A fitted model's guesses for materials that may not exist (not first-principles results):

La2UNb6AlFeO24 in C2/c by ML-r2SCAN+U -> bulk modulus B 119 GPa
tetragonal ReSiMoW in P42/mmc by ML-DFT (r2SCAN) -> bulk modulus B 300 GPa
rhombohedral Nd6MgSb3Se2 in R3m by ML-DFT (r2SCAN) -> bulk modulus B 61 GPa
monoclinic TaNbSe3 in C2/m by ML-r2SCAN+rVV10 -> bulk modulus B 59 GPa
orthorhombic AlW3N5 in Pmn21 by ML-DFT (r2SCAN) -> bulk modulus B 288 GPa
monoclinic Ta3Sb4 in C2/m by ML-DFT-PBEsol -> bulk modulus B 117 GPa
tetragonal Mn2ZrO4 in I41/amd by ML-r2SCAN+U -> bulk modulus B 134 GPa
orthorhombic RbNbO2Cl2 in Amm2 by ML-r2SCAN+rVV10 -> bulk modulus B 37 GPa
tetragonal GeHgGaSe3 in I-42d by ML-DFT (r2SCAN) -> bulk modulus B 32 GPa
monoclinic Na2Ga2Te3Se in C2 by ML-r2SCAN+rVV10 -> bulk modulus B 26 GPa
monoclinic Ni4Zn3Sn in C2 by ML-DFT (r2SCAN) -> bulk modulus B 156 GPa
cubic WMnFeAl in F-43m by ML-DFT (r2SCAN) -> bulk modulus B 260 GPa
triclinic Zn7Rh2O10 in P-1 by ML-r2SCAN+U -> bulk modulus B 169 GPa
monoclinic CsTh2Te9Se9 in Cm by ML-r2SCAN+rVV10 -> bulk modulus B 17 GPa
orthorhombic Ca3MnO4 in Pmmm by ML-DFT (r2SCAN) -> bulk modulus B 127 GPa
cubic MoTc2Sb in Fm-3m by ML-r2SCAN+rVV10 -> bulk modulus B 262 GPa